formula	symmetry	method	result
intermetallic ReMnZn	P4mm, tetragonal	ML-DFT-r2SCAN	energy of formation 0.00 eV/atom
Tl3ScPu2S6 (thallium scandium plutonium sulfide)	C2/m, monoclinic	ML-r²SCAN+rVV10	hole mass 6.6 m_e